crystal  space group  system  method  remark  result
Al4As3P  Pmm2  Fe on As's site  ML-r2SCAN+rVV10 with HSE06 band edges  further charges may be stable  transition level above valence band (0/-1) 0.91 eV
NiPdSb2  P-3m1  -  ML-DFT-r2SCAN  -  formation energy -0.33 eV/atom
Zr3N4(100)/RbCl(100)  -  -  ML-r2SCAN+rVV10 with HSE06 band edges  -  valence offset (film less substrate) 3.04 eV
(01-15) CeMg2Rh9 surface  R-3m  -  an ML model of the study of adsorption in HSE06 (starting from r2SCAN's structures)  -  adsorption energy of CH3 by HSE06 0.20 eV
Sr2ScZrSb4  P2/m  -  ML-r2SCAN+rVV10  -  plasma frequency 2.71 eV
WCo5Al2  P-4m2  -  ML-DFT-r2SCAN  -  bulk modulus 205 GPa
amorphous Al54Cu46 oxide  -  -  ML-r2SCAN+rVV10  a learned potential made the glass  Young's modulus 117 GPa
Sr4BiNTe  I4mm  -  ML-DFT-HSE06  -  electronic permittivity 6.96
ML HfS2 in contact with IrTe2  -  -  ML-r2SCAN+rVV10  -  unrelaxed work of separation 0.26 J/m²
Cu3VS4(110)/trigonal GeO2(10-11) stack  -  -  ML-r2SCAN+rVV10  this method failed a lab check  work of separation 1.01 J/m²
glassy titanium-gallium-niobium-boron (72 at.% Ti, 14 at.% Ga, 11 at.% Nb and 3 at.% B)  -  -  ML-DFT-r2SCAN  a learned potential made the glass; the modulus is about 15% above a fully relaxed glass's  Young's modulus 104 GPa
FeZnPt2  P4/mmm  neutral Zn vacancy, Zn-rich  ML-DFT-r2SCAN  -  formation energy 1.69 eV
(101) BaMg3 surface  Cmcm  -  ML-DFT-r2SCAN  -  adsorption energy of CH3 by r2SCAN 0.21 eV
Ga2SSe2  I41md  pair of Ga_S and S_Ga antisite defects, charge: 0  ML-r2SCAN+rVV10  -  energy to exchange two nearby atoms 4.22 eV
(112) Hf7Ta3Ni4Bi5 surface  P42/mnm  -  ML-RPBE  -  adsorption energy of O by RPBE -2.59 eV
interface between Ru2Si and β-Ga2O3(100)  -  -  ML-DFT-r2SCAN  -  interface energy 1.75 J/m²
interface between Ag3Sb and BAs(001)  -  -  ML-DFT-r2SCAN  -  interface energy 0.65 J/m²
Mg3Mo2F12  P-421m  -  ML-DFT-r2SCAN  -  mean electron effective mass 3.8 m_e
PbTe(100)/Sr3Sn2O7(100)  -  -  ML-r2SCAN+rVV10 with HSE06 band edges  -  valence offset (film less substrate) 2.46 eV
aluminum-arsenic-tellurium-sulfur glass (9 at.% Al, 23 at.% As, 17 at.% Te and 51 at.% S)  -  -  an ML model of a learned potential  -  density 3.54 g/cm³
(120) La2MgTiO6 surface  C2/m  -  ML-DFT-r2SCAN  -  ionization energy 6.16 eV
Ti(Ga) alloy at 550 K  -  -  ML-DFT-r2SCAN  -  free energy of segregation to grain boundaries -0.24 eV
AgP15  P-1  oxygen replacing phosphorus  an ML model of the study of a defect (r2SCAN+rVV10, against HSE06's band edges)  further charges may be stable  defect's formation energy in mid-gap, under the growth that favours it 1.60 eV
BeIn2SnP4  I-42m  (101) surface, from the bulk band edges  ML-DFT-r2SCAN  -  ionization energy 5.21 eV